Properties predicted by machine learning for known or invented materials (not first-principles results).

Q: What does ML-r2SCAN give for ordered VSi0.5Sn0.5Ni2 (space group #15)?
A: The imaginary part of the interband dielectric function at 0.5 eV is 54.

Task: estimate the ML-r2SCAN result for NiPGa (space group #131).
Answer: 66 component of the elastic stiffness tensor in Voigt notation 32.8 GPa